crystal	space group	functional	result
MgTi5N6	C2/m	ML-PBEsol	Young's modulus 497 GPa
HfSnO4	Cmmm	ML-r2SCAN	hole Frohlich coupling 3.0
Sr2NbO4Br	Pbcm	ML-r²SCAN shifted to the HSE06 gap	refractive index at 589 nm (along c) 1.9
BiV3O9	Cc	ML-r²SCAN+U	formation energy with spin-orbit coupling -2.2 eV/atom